Surrogate-model predictions

| Crystal | Symmetry | Case | Method | Remark | Result |
|---|---|---|---|---|---|
| 2H-molybdenum disulfide | - | Ag_Mo–As_Mo pair | surrogate HSE06 | shallow levels aren't counted | (−/2−) CTL above the VBM 0.76 eV |
| 2H-tungsten disulfide | P6_3/mmc | Re_W–Fe_i pair | ML-predicted HSE06 | shallow levels aren't counted | (+/0) CTL above the VBM 1.23 eV |
| hafnium oxide (HfO2) | Pca2_1 | Mn_Hf–Ta_Hf pair | surrogate HSE06 | shallow levels aren't counted | (+/0) CTL above the VBM 1.95 eV |
| hafnon (hafnium silicate) | - | Mg_Hf–Sn_Hf pair | ML-HSE06 | shallow levels aren't counted | (+/0) CTL above the VBM 0.38 eV |
| alpha-alumina | R-3c | Re_Al–Mn_i pair | estimated HSE06 | shallow levels aren't counted | (5+/4+) CTL above the VBM 0.96 eV |
| β-silicon nitride | P6_3/m | P_Si–Si_i pair | ML-predicted HSE06 | shallow levels aren't counted | (−/2−) CTL above the VBM 5.16 eV |
| wurtzite zinc oxide | - | F_i–O_i pair | ML-predicted HSE06 | shallow levels aren't counted | (+/0) CTL above the VBM 0.97 eV |
| alpha-quartz silica | P3_221 | Li_Si–Vac_O pair | ML-estimated HSE06 | shallow levels aren't counted | (−/2−) CTL above the VBM 5.35 eV |
| cubic diamond (carbon) | - | Vac_C–Cl_i pair | ML-HSE06 | shallow levels aren't counted | (+/0) CTL above the VBM 0.92 eV |
| wurtzite gallium nitride | P6_3mc | La_Ga–Be_i pair | ML-estimated HSE06 | shallow levels aren't counted | (+/0) CTL above the VBM 3.19 eV |
| bixbyite In2O3 | Ia-3 | C on In's site next to Li on In's site | surrogate HSE06 | shallow levels aren't counted | (+/0) CTL above the VBM 0.95 eV |
| beta-Ga2O3 | C2/m | Si on Ga's site next to interstitial C | estimated HSE06 | shallow levels aren't counted | (3+/2+) CTL above the VBM 2.13 eV |
| rutile tin dioxide | - | Cu_Sn–F_i pair | surrogate HSE06 | shallow levels aren't counted | (3−/4−) CTL above the VBM 2.82 eV |
| 4H-silicon carbide | - | Al_C–Ti_C pair | ML-estimated HSE06 | shallow levels aren't counted | (3+/2+) CTL above the VBM 0.11 eV |
| diamond-cubic germanium | Fd-3m | Cl_i–Ni_i pair | ML-predicted HSE06 | shallow levels aren't counted | (+/0) CTL above the VBM 0.61 eV |
| ordered Hf0.5Zr0.5O2 | Pc | Ge_Hf–Mg_Hf pair, an ordered alloy | estimated HSE06 | shallow levels aren't counted | (+/0) CTL above the VBM 0.72 eV |
| monoclinic ZrO2 | P21/c | In on Zr's site next to interstitial K | surrogate HSE06 | shallow levels aren't counted | (0/2−) CTL above the VBM 5.16 eV |
| anatase titanium dioxide | I4_1/amd | Mo_Ti–Mn_i pair | ML-estimated HSE06 | shallow levels aren't counted | (2+/+) CTL above the VBM 3.03 eV |
| wurtzite aluminum nitride | P6_3mc | K interstitial paired with the vanadium interstitial | ML-HSE06 | shallow levels aren't counted | (4+/3+) CTL above the VBM 1.19 eV |
| cubic yttrium oxide | - | C_Y–Zn_Y pair | ML-HSE06 | shallow levels aren't counted | (2−/4−) CTL above the VBM 4.92 eV |
| calcium fluoride (CaF2) | Fm-3m | B_Ca–Na_Ca pair | ML-predicted HSE06 | shallow levels aren't counted | (+/0) CTL above the VBM 1.31 eV |
| diamond cubic Si | Fd-3m | interstitial C next to interstitial Co | ML-estimated HSE06 | shallow levels aren't counted | (0/−) CTL above the VBM 0.87 eV |
| 2H-WSe2 | P63/mmc | Cl on Se's site next to Si on W's site | estimated HSE06 | shallow levels aren't counted | (0/−) CTL above the VBM 0.25 eV |
| disilicon dinitride oxide (Si2N2O) | Cmc2_1 | C_N–Cd_Si pair | estimated HSE06 | shallow levels aren't counted | (2−/3−) CTL above the VBM 4.42 eV |